* K(110) on Li-ended LiAlO2(101) (γ-LiAlO2 structure): ML-r2SCAN+rVV10 (remark: this method failed a lab check) ideal work of separation (W_sep) 0.38 J/m2